MgTiO3(10−14)–CuPd(110) interface by ML-r²SCAN+rVV10 with HSE06 band edges => Schottky barrier to the conduction band 1.5 eV